Estimated by a model fitted to DFT

P-3m1 Sb2Te(0001) on Pbca HfO2(010)
functional: ML-estimated r2SCAN+rVV10
remark: this method failed a lab check: work of separation
work of separation per unit area: 0.5 J m-2

P4/mmm MnPt(001) on I41/amd Sn(100)
functional: ML-estimated r2SCAN+rVV10
work of separation per unit area: 2.8 J m-2

orthorhombic HfSi(210) deposited on cubic LaZn(100)
functional: ML-estimated r2SCAN+rVV10
work of separation per unit area: 2.4 J m-2

Im-3m Mo(100) on I4/mcm AgAuF4(100)
functional: ML-estimated r2SCAN+rVV10
remark: this method failed a lab check: work of separation
work of separation per unit area: 4.3 J m-2

hexagonal Ti2AlC(0001) deposited on cubic Ba3SnO(110)
functional: ML-estimated r2SCAN+rVV10
work of separation per unit area: 1.5 J m-2

tetragonal TiAl(001) deposited on cubic PbSe(111)
functional: ML-estimated r2SCAN+rVV10
remark: this method failed a lab check: work of separation
work of separation per unit area: 3.2 J m-2

tetragonal PrOI(001) deposited on rhombohedral B6P(10-11)
functional: ML-estimated r2SCAN+rVV10
work of separation per unit area: 0.3 J m-2

rhombohedral CrI3(0001) deposited on cubic SrF2(111)
functional: ML-estimated r2SCAN+rVV10
work of separation per unit area: 0.2 J m-2

Pm-3m AuZn(111) on P63/mmc Mg(0001)
functional: ML-estimated r2SCAN+rVV10
work of separation per unit area: 2.3 J m-2

cubic PrPt2(110) deposited on orthorhombic Y3TaO7(100)
functional: ML-estimated r2SCAN+rVV10
remark: this method failed a lab check: work of separation
work of separation per unit area: 2.2 J m-2

cubic V(110) deposited on tetragonal Cr5B3(112)
functional: ML-estimated r2SCAN+rVV10
work of separation per unit area: 5.7 J m-2

cubic LuIr2(110) deposited on tetragonal CoPt(101)
functional: ML-estimated r2SCAN+rVV10
work of separation per unit area: 3.6 J m-2

cubic AgBr(110) deposited on tetragonal Cu2S(101)
functional: ML-estimated r2SCAN+rVV10
work of separation per unit area: 0.6 J m-2

N-terminated TaN(10−12) (tungsten carbide structure) with an Al(111) overlayer
functional: ML-estimated r2SCAN+rVV10
remark: this method has passed no lab check, and failed one on pairs that react
interface separation energy: 2.5 J m-2

hexagonal Co(10-11) deposited on cubic Cu3NbSe4(110)
functional: ML-estimated r2SCAN+rVV10
remark: this method failed a lab check: work of separation
work of separation per unit area: 1.7 J m-2

tetragonal XeF2(101) deposited on tetragonal TeO2(101)
functional: ML-estimated r2SCAN+rVV10
work of separation per unit area: 0.3 J m-2